README: all listed values are machine-learned estimates of what the stated method would give and should not be cited as calculations or measurements. Some random noise has been added.

What does estimated r²SCAN give for the interfacial dopant segregation energy of phosphorus substituting for Si at the interface of ReSi on SiGe (001) (remark: an idealized interface)? -1.51 eV.
Question: For the a-Lu0.8Nb0.2O1.7/Ge (001) interface with phosphorus at a site normally held by Ge (remark: an idealized interface; a learned potential made the glass), what is the bulk-to-interface segregation energy in estimated r²SCAN? Answer: about -1.4 eV.
For a system consisting of a single chromium interstitial at the interface between CaAl2 and Si (111) (remark: an idealized interface), the estimated r²SCAN interfacial segregation energy (energy at the preferred interface site, taking the semiconductor interior as zero) is -0.9 eV.
[estimated r²SCAN] The segregation energy per dopant atom for one selenium atom in place of a host Si atom at the interface between MoAl5 and Si (111) (remark: an idealized interface) is -1.3 eV.
